Zr5Ge3 on GaN(10-10)
functional: ML-r2SCAN with HSE06 band edges
remark: this method failed a lab check
electron barrier: 0.8 eV

Ag3Sn on AlGaN2(000-1)
functional: ML-r2SCAN with HSE06 band edges
remark: this method failed a lab check
electron barrier: 2.8 eV

ZrMo2 on InGaAs2(001)
functional: ML-r2SCAN with HSE06 band edges
remark: this method failed a lab check
electron barrier: -0.1 eV

Zr₂Rh/SiGe(001) stack
functional: ML-r2SCAN with HSE06 band edges
remark: this method failed a lab check
electron barrier: 0.5 eV

RhAs/CdTe(110) stack
functional: ML-r2SCAN with HSE06 band edges
remark: this method failed a lab check
electron barrier: 0.3 eV

NbNi₃/ZnSe(001) stack
functional: ML-r2SCAN with HSE06 band edges
remark: this method failed a lab check
electron barrier: 1.3 eV

PdZn/O-terminated diamond(001) stack
functional: ML-r2SCAN with HSE06 band edges
remark: this method failed a lab check
electron barrier: 3.2 eV

RhSn2 on ZnTe(110)
functional: ML-r2SCAN with HSE06 band edges
remark: this method failed a lab check
electron barrier: 1.2 eV

Ni₃Si/InGaAs₂(001) stack
functional: ML-r2SCAN with HSE06 band edges
remark: this method failed a lab check
electron barrier: 0.0 eV

Nb₅Si₃/Cd₂SeTe(110) stack
functional: ML-r2SCAN with HSE06 band edges
remark: this method failed a lab check
electron barrier: -0.2 eV

NbAu2 on SiGe(110)
functional: ML-r2SCAN with HSE06 band edges
remark: this method failed a lab check
electron barrier: 0.7 eV

ScNi₂/GaN(0001) stack
functional: ML-r2SCAN with HSE06 band edges
remark: this method failed a lab check
electron barrier: 0.9 eV

TiNi₂Ga/AlN(000-1) stack
functional: ML-r2SCAN with HSE06 band edges
remark: this method failed a lab check
electron barrier: 2.2 eV

TaCo2Ga on AlN(000-1)
functional: ML-r2SCAN with HSE06 band edges
remark: this method failed a lab check
electron barrier: 2.5 eV

ZrBi/c-BN(110) stack
functional: ML-r2SCAN with HSE06 band edges
remark: this method failed a lab check
electron barrier: 2.8 eV

FeCo₂Ga/Si(111) stack, with segregated Ca
functional: ML-r2SCAN with HSE06 band edges
remark: this method failed a lab check
electron barrier: 0.3 eV

Nb₆C₅/SiGe(110) stack
functional: ML-r2SCAN with HSE06 band edges
remark: this method failed a lab check
electron barrier: 0.6 eV

ZrZn/4H-SiC(000-1) stack
functional: ML-r2SCAN with HSE06 band edges
remark: this method failed a lab check
electron barrier: 1.5 eV

VSn2 on InAlP2(001)
functional: ML-r2SCAN with HSE06 band edges
remark: this method failed a lab check
electron barrier: 1.2 eV

Mg₂Er/InP(001) stack
functional: ML-r2SCAN with HSE06 band edges
remark: this method failed a lab check; 4f levels left out
electron barrier: 0.0 eV

ScPt/InGaP₂(001) stack
functional: ML-r2SCAN with HSE06 band edges
remark: this method failed a lab check
electron barrier: 0.6 eV

RuB₂/InP(001) stack
functional: ML-r2SCAN with HSE06 band edges
remark: this method failed a lab check
electron barrier: 0.3 eV

WB/AlGaN₂(0001) stack
functional: ML-r2SCAN with HSE06 band edges
remark: this method failed a lab check
electron barrier: 2.3 eV

CuTe/GaAs(001) stack
functional: ML-r2SCAN with HSE06 band edges
remark: this method failed a lab check
electron barrier: 0.8 eV